Predictions of a model fitted to DFT (not simulated directly).

ML-r2SCAN+rVV10 run on Ca₃VN₃(001) [Cmcm] on a Si₂N₂O(110) [Cmc2₁] substrate (remark: this method failed a lab check) finished: work of separation = 2.4 J/m²
ML-r2SCAN+rVV10 run on NiSi(001) [Pnma] on a BaPd(010) [Cmcm] substrate (remark: this method failed a lab check) finished: work of separation = 1.8 J/m²
ML-r2SCAN+rVV10 run on PdTe(101̄0) [P6₃/mmc] on an YSi₂(101̄0) [P6/mmm] substrate (remark: this method failed a lab check) finished: work of separation = 1.4 J/m²
ML-r2SCAN+rVV10 run on KHgF₃(100) [Pm3̄m] on a MgO(100) [Fm3̄m] substrate (remark: this method failed a lab check) finished: work of separation = 1.3 J/m²
ML-r2SCAN+rVV10 run on Fm-3m SrF2(111) on I-42m Zr3GeO8(101) (remark: this method failed a lab check) finished: work of separation = 1.1 J/m²
ML-r2SCAN+rVV10 run on NbAs(101) [I4₁md] on a CuSe₂(101) [Pnnm] substrate (remark: this method failed a lab check) finished: work of separation = 2.2 J/m²
ML-r2SCAN+rVV10 run on SrCuAs(101̄0) [P6₃/mmc] on an InGaP₂(100) [P4̄m2] [zincblende (110)] substrate (remark: this method failed a lab check) finished: work of separation = 0.9 J/m²
ML-r2SCAN+rVV10 run on Dy₂O₃(110) [Ia3̄] on a CuInSe₂(110) [I4̄2d] substrate, fit 2 (remark: this method failed a lab check) finished: work of separation = 1.0 J/m²
ML-r2SCAN+rVV10 run on Zr(0001) [P6₃/mmc] on an YSi₂(101̄1) [P6/mmm] substrate (remark: this method failed a lab check) finished: work of separation = 3.2 J/m²
ML-r2SCAN+rVV10 run on PtCoO₂(0001) [R3̄m] on a BaTe₂(112) [I4/mcm] substrate (remark: this method failed a lab check) finished: work of separation = 2.8 J/m²
ML-r2SCAN+rVV10 run on Nb(110) [Im3̄m] on a KN₃(112) [I4/mcm] substrate (remark: this method failed a lab check) finished: work of separation = 1.6 J/m²
ML-r2SCAN+rVV10 run on Nb₃Te₄(101̄0) [P6₃/m] on an Ag₂SO₄(011) [Fddd] substrate (remark: this method failed a lab check) finished: work of separation = 1.3 J/m²